Formula & Space group & Theory & Result \\
\hline
Mn$_{2}$Ni$_{9}$Zn & #123 & ML-r²SCAN & ρ × λ (best axis) 9.8 ×10⁻¹⁶ Ω m² \\
Mg5MnPt6 & Immm & ML-r²SCAN & DOS at the Fermi level 0.223 per eV per atom \\
C$_{10}$H$_{18}$N$_{2}$O$_{8}$Cd & #14 & ML-r²SCAN+rVV10 & m*$_{DOS}$ (electrons) 8.8 m₀ \\
Y$_{16}$HfZr$_{15}$O$_{56}$ & #166 & ML-r²SCAN & effective hole mass for density of states calculations 3.08 m₀ \\